Estimates, from a fitted model

# ML-estimated band gap [eV]; ML-estimated volume per atom [Å³]
SrHf0.83Zr0.17O3 5.75 13.68
MnO0.06S1.94 2.01 18.89
Ag<sub>2</sub>CdSe<sub>4</sub>Sn 1.05 27.4
Ba<sub>0.94</sub>Sr<sub>0.06</sub>S 3.74 32.2
K<sub>4</sub>Se<sub>4</sub>Si 2.86 31.9
Hf<sub>0.02</sub>Sn<sub>0.98</sub>B<sub>4</sub>O<sub>7</sub> 5.08 8.76
La<sub>2</sub>NiTe<sub>0.4</sub>W<sub>0.6</sub>O<sub>6</sub> 2.37 13.06
Mn<sub>0.4</sub>Ni<sub>0.6</sub>P<sub>4</sub> 0.21 14.93